These calculated values have been blurred a little, so none is exact

Crystal  Space group  System  Theory  Result
polar orthorhombic HfO2  Pca21  Ag_i migration, neutral, unpaired electrons: 1  approximate DFT-r2SCAN  migration barrier height along [0 0 1] 1.14 eV
bixbyite Sc2O3  Ia-3  interstitial vanadium diffusion, +2 charge state, unpaired electrons: 3  approximate DFT-r2SCAN  energy barrier for three-dimensional migration 2.44 eV
wurtzite ZnO  P63mc  Ni_i migration, +2 charge state, unpaired electrons: 2  approximate DFT-r2SCAN  migration energy in the (0 0 1) plane 1.43 eV
monoclinic ZrO2  P21/c  Mn_i migration, +3 charge state, unpaired electrons: 4  approximate DFT-r2SCAN  migration barrier height along [1 0 1] 2.7 eV
fluorite-type CaF2  Fm-3m  Al_i migration, +1 charge state  approximate DFT-r2SCAN  energy barrier for three-dimensional migration 1.12 eV